Estimates from a network trained on simulations for possibly hypothetical materials (not simulated directly)

compound, symmetry, theory, optical dielectric constant
triclinic SrMgZr7O16, "P1, no. 1", ML-PBE0, 4.06
HgY2S4, Pnma, ML-hybrid DFT (HSE06), 5.72